Surrogate-model predictions

Crystal  Functional  Remark  Result
Rb₂PtC₂ (112̄0) (P3̄m1) on Te₂O₅ (001) (P2₁)  ML-r²SCAN+rVV10  -  separation work 1.36 J m-2
BiO₂ (100) (C2/c) on CaSnO₃ (001) (Pnma)  ML-r²SCAN+rVV10  -  separation work 0.57 J m-2
Cu3Au(111) on TiO2(100) (rutile structure)  ML-r²SCAN+rVV10  this method failed a lab check: a work of adhesion's change between two substrates  ideal work of separation (W_sep) 0.76 J m-2
Ti (0001)/Sn-terminated Zr₂SnC (0001) interface  ML-r²SCAN+rVV10  this method has passed no lab check, and failed one on pairs that react  ideal work of separation (W_sep) 3.66 J m-2
LuRh₂ (111) (Fd3̄m) on Ca₄P₂O (001) (I4/mmm)  ML-r²SCAN+rVV10  this method failed a lab check: work of separation  separation work 2.18 J m-2
P63/mmc Nb2AlC(0001) on P3121 IrGe4(0001)  ML-r²SCAN+rVV10  -  separation work 4.24 J m-2
Nb₃B₄ (001) (Immm) on Sm₂O₂S (011̄1) (P3̄m1)  ML-r²SCAN+rVV10  this method failed a lab check: work of separation  separation work 2.14 J m-2
Pm-3m Sc3InN(110) on Imma BaAg2(011)  ML-r²SCAN+rVV10  -  separation work 1.62 J m-2